# Learned estimates of DFT results (not calculations)

amorphous Ge40Te28Se32 (at.%) by ML-r2SCAN (remark: a learned potential made the glass) → static k value 18
hexagonal Na2Se4SnSr (#174) by ML-r2SCAN+rVV10 → electron effective mass 0.4 mₑ
orthorhombic Al4As2Se3 (#36), temperature: 300 by ML-r2SCAN+rVV10 → average LTC at 300 K excluding isotope scattering, from r2SCAN Boltzmann transport calculations 14 W m-1 K-1
orthorhombic Ga2InSe4 (#44), Ga vacancy by ML-r2SCAN+rVV10 with HSE06 band edges (remark: further charges may be stable) → acceptor ionization energy (0/-) 0.5 eV
LaY3Pt2 (Pmc21) by ML-r2SCAN → Drude plasma energy ħΩ_p 2.2 eV
monoclinic C3N6Sm2 (#12) by ML-r2SCAN → electron effective mass 0.9 mₑ
Ag2SeO4 (Fddd) by ML-r2SCAN → ε_∞ (r2SCAN) 3.9
monoclinic CsF11FrScZn3 (#8) by ML-r2SCAN+U → shear modulus μ 25 GPa
Sc2Pt on InGaP2(001) by ML-r2SCAN with HSE06 band edges (remark: this method failed a lab check) → E_c − E_F at the interface 0.6 eV
HgPt4S5 (P42/m) by ML-r2SCAN → average LTC at 300 K excluding isotope scattering, from r2SCAN Boltzmann transport calculations 9 W m-1 K-1
Ag7CoF12 (P2/m) by ML-r2SCAN (remark: without LO-TO splitting) → highest phonon wavenumber at q = 0 (without LO–TO splitting) 486 cm-1
cubic FePd2Ti (#225), Pd_Ti–Ti_Pd double antisite, charge: 0 by ML-r2SCAN → energy required to interchange two atoms on nearby lattice sites 0.6 eV
amorphous Ga21As6Se73 (at.%) by ML-r2SCAN with HSE06's shift (remark: a learned potential made the glass; this method failed a lab check) → predicted Tauc gap energy E_T 1.4 eV
amorphous (SiO2)0.709(B2O3)0.163(HfO2)0.128 by ML-r2SCAN+rVV10 (remark: a learned potential made the glass) → Young's modulus E 55 GPa
rhombohedral ordered MgSe0.2S0.8 (#167) by ML-r2SCAN → m_h* 1.1 mₑ
PbZr0.75Sn0.25O3/PbSnO3 on BaHf0.25Ti0.75O3(001) by an ML model of a dielectric-dependent hybrid + spin-orbit coupling (remark: this method failed a lab check) → VBM of PbZr0.75Sn0.25O3 relative to PbSnO3 0.2 eV